Calculated results with some random noise added

Q: What does approximate HSE06 give for Sn interstitial carrying total charge +4 in SiC (3C)?
A: The migration barrier (in all three dimensions) is 5.06 eV.

Q: What does approximate HSE06 give for the 1NN complex of Sr on the Hf sublattice with one Ta atom in place of a host Hf atom in monoclinic HfO2 (P21/c)?
A: The transition level above valence band (-2/-3) is 5.13 eV.

Task: estimate the approximate HSE06 result for a complex of an In atom occupying a Ga site and O at an As site in zinc-blende GaAs.
Answer: (+1/-1) level measured from the valence band maximum 0.65 eV

Task: estimate the approximate HSE06 result for a nearest-neighbor pair of a missing zirconium atom and germanium at a zirconium site in monoclinic ZrO2 (remark: the host may rearrange around Ge_Zr–v_Zr(0); the host may rearrange around Ge_Zr–v_Zr(-2)).
Answer: thermodynamic charge transition level (0/-2) from the valence band 1.79 eV

Q: What does approximate HSE06 give for Ti in interstitial configuration [+3] in GaN (wurtzite, unpaired electrons: 1)?
A: The long-range migration barrier (within the (0 0 1) plane) is 1.6 eV.